Machine-learning estimates, not calculations

{"formula": "Pm-3m YPt3(100)/Pnma CaSnO3(010) stack", "xc": "ML-r2SCAN+rVV10", "remark": "this method failed a lab check: work of separation", "separation work [J m-2]": 3.57}